Surrogate-model predictions

At the ML-predicted HSE06 level, Ga-vacancy-assisted migration of Ga-site Zr in zinc blende gallium monophosphide (q = -2) shows a migration barrier of 2.17 eV.
At the ML-r²SCAN level, C_i diffusion in monoclinic zirconium(IV) oxide (q = +2) shows a migration barrier of 1.55 eV.